Estimates, from a fitted model

# ML-estimated average atomic volume [Å³ per atom]
Al2NdMn2 | 18.73
MnHf3O8 | 11.22
AsCl15N2Se3 | 26.9
MoAg2O3 | 13.30
Cs2SiBr6 (Fm-3m, cubic) | 34.5
Au5Y2Cl21 | 27.8
NaCaPS4 | 22.9
Si0.15Ge0.85Se | 24.3